At the ML-DFT-r2SCAN level, the (021) surface of MgTi3N4 (space group Cmmm) shows an electron work function of 2.73 eV. According to ML-r2SCAN with HSE06 band edges, a vacant phosphorus site in CdSnAsP (space group I212121, No. 24) (remark: further charges may be stable) has a (0/-1) defect level above the top of the valence band of 0.52 eV. According to ML-DFT-r2SCAN, Rb2Ga2As2O7 (space group P-3m1) has an ε∞ of 2.86. At the ML-DFT-r2SCAN level, amorphous SiO2/HfO2 with a mixed-oxide dipole layer (75% W, 25% Sr) (remark: a learned potential made the glass; this method failed a lab check; the HfO2 is largely crystalline) shows a threshold voltage shift of -0.499 V. According to ML-r2SCAN+rVV10, the (21-1) face of K12Pr10Se3S20 (space group P2, No. 3) (remark: 4f levels left out) has a valence band maximum below the vacuum level of 4.12 eV. At the ML-DFT-HSE06 level, a gallium-on-arsenic antisite in Mg3Ga12As14 (space group Pba2, No. 32) (remark: further charges may be stable) shows a (+1/0) defect level above the top of the valence band of 0.18 eV. At the ML-DFT-r2SCAN level, AgIn2Ga9 (space group P4/mmm, No. 123) shows a modulus of elasticity in shear of 7.8 GPa. At the ML-HSE06 with spin–orbit coupling level, In0.625Ga0.375As0.375P0.625/Hg0.375Zn0.625S0.6875Se0.25Te0.0625 on GaAs0.75P0.25(001) (remark: this method failed a lab check) shows a conduction band offset (Hg0.375Zn0.625S0.6875Se0.25Te0.0625 relative to In0.625Ga0.375As0.375P0.625) of -0.42 eV.